Estimates, from a fitted model

For each compound: ML-estimated bulk modulus [GPa]; ML-estimated atomic volume [Å³]; ML-estimated coefficient of thermal conductivity [W/(m K)]
As2WO7 = 42, 13.90, 2.7
NdSn2Si2 (I4/mmm) = 71, 23.3, 24
BaMg2V2Se8 (barium magnesium vanadium selenide) = 32, 25.3, 0.68
H2RuSO5 = 46, 10.26, 3.4
Sm0.08Lu0.92InAu2 intermetallic = 110, 20.1, 29
Zr2Mn3Fe5Si6 = 170, 12.96, 4.9
Sr3Mg3Ta4V6O31 = 75, 13.69, 2.5
Ge6Rh3N11 = 230, 10.92, 26
Zr0.97Lu0.03 = 90, 23.5, 18
TiNbScN (titanium niobium scandium nitride) = 150, 14.87, 23
Be22Fe intermetallic = 130, 8.20, 57
Zr2TiPt4As4 (zirconium titanium platinum arsenide) (Pm, monoclinic) = 150, 17.69, 2.5
SrGe(IrO3)3 = 160, 12.18, 4.6
Cd2O4V = 130, 12.74, 2.3
Fe(CAs)2 = 42, 17.24, 10
BaZn(CO3)2 = 68, 12.28, 1.9
Ba3N0.94O0.04Eu0.01Bi0.99 = 31, 33.8, 0.9
ZnAg2C4N4 = 20, 18.64, 1.1
Cs3NiPb4 intermetallic = 16, 40.8, 0.57
Au2CeRh3Sn5Ta3 = 150, 19.61, 1.6
VBi0.6N0.4 = 110, 15.72, 6.8
Ba2CdO3 (barium cadmium oxide) = 80, 18.19, 1.5
TaSe5 (tantalum selenide) = 27, 24.6, 8
BeGe2Se5 = 29, 24.6, 2.3